BeZnO2 (space group R-3m), (10-14) surface, from the bulk band edges by ML-HSE06 hybrid DFT => EA 2.0 eV
Bi2 Se2 Te1 (space group R3m, rhombohedral) by ML-r²SCAN+rVV10 => bandgap pressure coefficient α$_P$ -130 meV/GPa
Nb4ZnAl5 (space group P4/m) by ML-r2SCAN meta-GGA => unscreened Drude plasma frequency ħω_p 3.6 eV
Al1 S5 Sc1 Sr2 (space group P1, triclinic) by ML-r²SCAN+rVV10 and r²SCAN => electron polaron coupling constant α 2.2